Values estimated by a neural network (not simulated directly):

| Compound | Space group | Theory | Bulk modulus [GPa] |
|---|---|---|---|
| KHgBrCl2 | P4/mmm | ML-r²SCAN+rVV10 | 33.5 |
| Mo3TiN4 | Cmmm | ML-r²SCAN+rVV10 | 344 |
| Ac2WN4 | Fddd | ML-r²SCAN | 106 |
| ZnCrTi(AsO4)3 | R3c | ML-r²SCAN+U | 136 |
| ordered CdSnSb0.5P1.5 | Pm | ML-r²SCAN | 56 |
| Ir3Ru2PtRh3 | Cmmm | ML-r²SCAN | 330 |
| Ca3Ga8Al3 | Immm | ML-r²SCAN | 62 |
| Hf6Mg3Sc2N12 | Pmm2 | ML-r²SCAN | 210 |